non-crystalline lanthanum aluminum silicon oxide (Al/(La+Al+Si) = 0.33, Si/(La+Al+Si) = 0.23) by an ML model of a learned potential -> dens. 4.50 g cm⁻³
non-crystalline aluminum silicon lanthanum oxide (Si/(Al+Si+La) = 0.27, La/(Al+Si+La) = 0.05) by an ML model of a learned potential -> dens. 2.94 g cm⁻³
non-crystalline As-S (29 at.% S, balance As) by an ML model of a learned potential -> dens. 3.82 g cm⁻³
amorphous Ge26Ga14Si3S57 by an ML model of a learned potential -> dens. 3.23 g cm⁻³
non-crystalline SiTiSrON (26.4 at.% Si, 7.6 at.% Ti, 4.2 at.% Sr, 40.8 at.% O and 21 at.% N) by an ML model of a learned potential -> dens. 3.07 g cm⁻³
amorphous Si81Y16Al3 oxynitride with 26% N by an ML model of a learned potential -> dens. 2.98 g cm⁻³
non-crystalline silicon yttrium oxide (Y/(Si+Y) = 0.45) by an ML model of a learned potential -> dens. 3.66 g cm⁻³
non-crystalline Se-Ge-Si (24 at.% Ge and 18 at.% Si, balance Se) by an ML model of a learned potential -> dens. 3.86 g cm⁻³
89.8SiO$_2$–8.2TiO$_2$–2Y$_2$O$_3$ glass (mol%) by an ML model of a learned potential -> dens. 2.30 g cm⁻³
non-crystalline silicon aluminum tantalum oxide (Al/(Si+Al+Ta) = 0.28, Ta/(Si+Al+Ta) = 0.12) by an ML model of a learned potential -> dens. 2.93 g cm⁻³
non-crystalline Se-Ga-Te-Si (26 at.% Ga, 18 at.% Te and 13 at.% Si, balance Se) by an ML model of a learned potential -> dens. 4.28 g cm⁻³
amorphous Y46Si43Ta11 oxynitride with 32% N by an ML model of a learned potential -> dens. 4.73 g cm⁻³
non-crystalline Se-Ge-As (20 at.% Ge and 9 at.% As, balance Se) by an ML model of a learned potential -> dens. 3.97 g cm⁻³
non-crystalline SiMgON (24.3 at.% Si, 16.9 at.% Mg, 45.9 at.% O and 13 at.% N) by an ML model of a learned potential -> dens. 2.69 g cm⁻³
non-crystalline GeLaTiON (30 at.% Ge, 4 at.% La, 2.2 at.% Ti, 51.1 at.% O and 12.8 at.% N) by an ML model of a learned potential -> dens. 4.14 g cm⁻³
non-crystalline S-Se-As (32 at.% Se and 19 at.% As, balance S) by an ML model of a learned potential -> dens. 3.14 g cm⁻³
amorphous Si85Ta15 oxide by an ML model of a learned potential -> dens. 2.93 g cm⁻³
amorphous As21Se13Si12S54 by an ML model of a learned potential -> dens. 2.61 g cm⁻³
non-crystalline Te-As-Ge (13 at.% As and 10 at.% Ge, balance Te) by an ML model of a learned potential -> dens. 5.48 g cm⁻³
amorphous La38Si30Ti21Y11 oxide by an ML model of a learned potential -> dens. 4.74 g cm⁻³
non-crystalline SiScZrON (31.7 at.% Si, 3 at.% Sc, 2.6 at.% Zr, 42 at.% O and 20.7 at.% N) by an ML model of a learned potential -> dens. 2.83 g cm⁻³
non-crystalline aluminum yttrium lanthanum silicon oxide (Y/(Al+Y+La+Si) = 0.12, La/(Al+Y+La+Si) = 0.12, Si/(Al+Y+La+Si) = 0.1) by an ML model of a learned potential -> dens. 3.68 g cm⁻³
non-crystalline scandium yttrium silicon oxide (Y/(Sc+Y+Si) = 0.26, Si/(Sc+Y+Si) = 0.07) by an ML model of a learned potential -> dens. 4.14 g cm⁻³
non-crystalline Se-As-Sb (29 at.% As and 2 at.% Sb, balance Se) by an ML model of a learned potential -> dens. 4.28 g cm⁻³